At the ML-r2SCAN+rVV10 with HSE06 band edges level, Tl(0001) in contact with InTaO4(010) shows a φBn of 1.91 eV.
According to ML-r2SCAN+rVV10 with HSE06 band edges, a substitutional iron impurity at the nickel site in Hf3 Ni1 S6 [#62] (in the growth environment that most promotes this defect) (remark: further charges may be stable) has an E_form (EF at midgap) of 0.38 eV.
At the ML-r2SCANh level, Ca2 Ge1 O4 [#14] (remark: without LO-TO splitting) shows an ω_max(Γ) of 824 cm⁻¹.
At the ML-r2SCAN level, a-W0.86Y0.14O1.961N0.553 (remark: a learned potential made the glass) shows a static dielectric constant ε0 of 14.4.